Machine-learning estimates, not calculations

With ML-predicted HSE06, we obtain for the Ag_Si-Ga_Si pair in Si-I a binding energy (Fermi level at mid-gap) of 0.76 eV.
Calculations on F on N's site next to interstitial H in h-BN with surrogate HSE06 yield a charge-conserving binding energy for F_N(0) + H_i(+1) → F_N–H_i(+1) of 4.29 eV.
Calculations on the Mn_Al-N_i complex in α-Al2O3 (R-3c) with surrogate HSE06 yield a complex binding energy for total charge -2 of -0.14 eV.
Calculations on Na on Si's site next to O on Si's site in α-quartz SiO2 with ML-HSE06 yield a pair binding energy for a Fermi level at mid-gap of 2.83 eV.
With estimated HSE06, we obtain for a Na_i interstitial beside tin substituting for indium in CuAu-I ordered InGaAs2 (P-4m2) (an ordered alloy) an energy lowering upon pairing, Sn_In(+1) + Na_i(+1) → Sn_In–Na_i(+2) of -0.35 eV.
Calculations on Mg on Ga's site next to interstitial F in β-Ga2O3 (C2/m) with ML-predicted HSE06 yield an energy lowering upon pairing, Mg_Ga(-1) + F_i(0) → Mg_Ga–F_i(-1) of 0.47 eV.
Calculations on P on the Al site next to interstitial Li in wurtzite AlN with ML-estimated HSE06 yield a fixed-charge binding energy (q = +3) of -1.03 eV.
Calculations on one Co atom in an interstitial position as a nearest neighbour of Sn on the Ge sublattice in diamond-cubic Ge with surrogate HSE06 yield a binding energy (attraction positive) for Sn_Ge(0) + Co_i(+1) → Sn_Ge–Co_i(+1) of -0.02 eV.
With estimated HSE06, we obtain for the nearest-neighbour pair of Fe occupying one Al site and one N atom in an interstitial position in rhombohedral LaAlO3 (R-3c) an energy gain upon Fe_Al(0) + N_i(-1) → Fe_Al–N_i(-1) of 0.41 eV.
Calculations on the Be_i defect paired with Be on the Zn sublattice at nearest-neighbour distance in zinc-blende ZnS with estimated HSE06 yield a binding energy of the pair in charge state 0 of 0.58 eV.
Calculations on a vacancy on the Si sublattice next to Lu at a site normally held by Si in β-Si3N4 with surrogate HSE06 yield a neutral binding energy of 2.45 eV.
With ML-HSE06, we obtain for B replacing a C atom paired with Ge in place of one Si atom in 3C-SiC a neutral complex dissociation energy of 0.2 eV.